Machine-learning estimates, not calculations

1. 2H-tungsten diselenide, defect pair of a B substitutional on W and a Cd substitutional on W: ML-predicted HSE binding energy (positive if they attract) (B_W(-1) + Cd_W(0) → B_W–Cd_W(-1)) 0.73 eV
2. aluminum nitride, defect pair of a Ti substitutional on Al and interstitial Ni: ML-estimated HSE binding energy (positive if they attract) (Fermi level at the conduction band's bottom) 0.67 eV
3. cubic yttrium oxide (space group #206), defect pair of an As substitutional on O and a P substitutional on Y: ML-HSE binding energy (positive if they attract) (between neutral defects) 2.47 eV
4. ZrSiO4 (space group I41/amd), C migration by the vacancy mechanism, zircon-type, on O's site, paired with a vacancy of O, charge +2: ML-r²SCAN migration barrier 2.08 eV
5. monoclinic ZrO2 (space group P21/c), Ga on O's site next to interstitial Ni: surrogate HSE binding energy (positive if they attract) (Ga_O(-2) + Ni_i(0) → Ga_O–Ni_i(-2)) 0.96 eV
6. GeO2 (space group P3121), Te migration by the vacancy mechanism, α-quartz, on O's site, paired with a vacancy of O, charge +2: ML-estimated r²SCAN migration barrier 3.08 eV
7. theta-Al2O3 (space group C2/m), C on Al's site next to interstitial N: ML-HSE binding energy (positive if they attract) (C_Al(+1) + N_i(-1) → C_Al–N_i(0)) 2.86 eV
8. diamond (carbon), defect pair of vanadium at a substitutional site and interstitial Cl: ML-HSE (remark: shallow levels aren't counted) transition level above valence band (+2/+1) 0.98 eV
9. m-hafnium oxide, defect pair of interstitial Li and interstitial N: ML-estimated HSE binding energy (positive if they attract) (Li_i(+1) + N_i(-3) → Li_i–N_i(-2)) 1.29 eV
10. ordered Hf₀.₅Zr₀.₅O₂ (space group #7), defect pair of Hf on the Zr site and a Na substitutional on Zr, compositionally ordered alloy: ML-estimated HSE binding energy (positive if they attract) (Hf_Zr(0) + Na_Zr(0) → Hf_Zr–Na_Zr(0)) 0.11 eV
11. gallium phosphide, defect pair of a Na substitutional on Ga and a Si substitutional on P: ML-HSE binding energy (positive if they attract) (between neutral defects) 0.85 eV
12. monoclinic gallium oxide, defect pair of a Cu substitutional on Ga and interstitial H: estimated HSE binding energy (positive if they attract) (between neutral defects) 3.44 eV
13. wurtzite beryllium oxide, defect pair of a Cu substitutional on Be and a Hf substitutional on Be: ML-estimated HSE binding energy (positive if they attract) (Cu_Be(0) + Hf_Be(+2) → Cu_Be–Hf_Be(+2)) 0.22 eV
14. aluminum arsenide, defect pair of a Ba substitutional on Al and a La substitutional on Al: ML-HSE (remark: shallow levels aren't counted) transition level above valence band (+1/0) 0.53 eV
15. gallium antimonide, defect pair of a Hf substitutional on Ga and interstitial Mn: ML-predicted HSE binding energy (positive if they attract) (Hf_Ga(+1) + Mn_i(0) + e⁻ → Hf_Ga–Mn_i(0)) 0.31 eV
16. β-silicon nitride, defect pair of a Nb substitutional on Si and a Zr substitutional on Si: surrogate HSE (remark: shallow levels aren't counted) transition level above valence band (-2/-3) 5.5 eV
17. zincblende Si₀.₅Ge₀.₅, defect pair of a Pd substitutional on Si and a missing Si atom, compositionally ordered alloy: ML-estimated HSE binding energy (positive if they attract) (Fermi level at the valence band's top) 0.51 eV
18. fluorite-type calcium fluoride (space group #225), Sb hopping between interstitial positions, singly positive: ML-predicted r²SCAN migration barrier 1.17 eV
19. h-BN (space group P63/mmc), O on N's site next to interstitial Co: ML-predicted HSE binding energy (positive if they attract) (O_N(0) + Co_i(-1) → O_N–Co_i(-1)) 1.6 eV
20. rutile titanium dioxide, defect pair of a Ca substitutional on Ti and a Sr substitutional on Ti: ML-predicted HSE (remark: shallow levels aren't counted) transition level above valence band (+1/0) 0.37 eV
21. silicon, defect pair of interstitial Cr and interstitial H: ML-predicted HSE binding energy (positive if they attract) (Cr_i(+1) + H_i(-1) → Cr_i–H_i(0)) 1.61 eV
22. MgO (space group Fm-3m), In on Mg's site next to P on Mg's site: ML-estimated HSE (remark: shallow levels aren't counted) transition level above valence band (-2/-3) 6.31 eV
23. zincblende silicon carbide, defect pair of a Cl substitutional on C and interstitial H: estimated HSE binding energy (positive if they attract) (between neutral defects) 2.45 eV
24. zinc oxide, defect pair of a C substitutional on Zn and a Ca substitutional on Zn: ML-predicted HSE binding energy (positive if they attract) (between neutral defects) 0.56 eV
25. bixbyite In2O3 (space group Ia-3), Be on In's site next to N on O's site: estimated HSE binding energy (positive if they attract) (Fermi level at mid-gap) 2.8 eV
26. tetragonal SrTiO3 (space group I4/mcm), Al on Sr's site next to In on Ti's site: ML-HSE binding energy (positive if they attract) (Al_Sr(+1) + In_Ti(-1) → Al_Sr–In_Ti(0)) 0.07 eV
27. α-quartz SiO2 (space group P3221), interstitial C next to interstitial K: ML-estimated HSE binding energy (positive if they attract) (between neutral defects) 3.98 eV
28. germanium, defect pair of C at a substitutional site and Sb at a substitutional site: estimated HSE binding energy (positive if they attract) (Fermi level at the valence band's top) -0.05 eV
29. gallium nitride, defect pair of a La substitutional on Ga and a missing N atom: surrogate HSE binding energy (positive if they attract) (La_Ga(0) + v_N(-1) → La_Ga–v_N(-1)) 1.39 eV
30. zinc selenide, defect pair of an In substitutional on Zn and a S substitutional on Se: ML-predicted HSE binding energy (positive if they attract) (In_Zn(+1) + S_Se(0) → In_Zn–S_Se(+1)) 0.11 eV
31. cadmium telluride, Ge hopping between interstitial positions, net charge +4: ML-r²SCAN migration barrier 1.26 eV
32. rutile SnO2 (space group P42/mnm), P on O's site next to S on O's site: ML-estimated HSE (remark: shallow levels aren't counted) transition level above valence band (+3/+1) 1.52 eV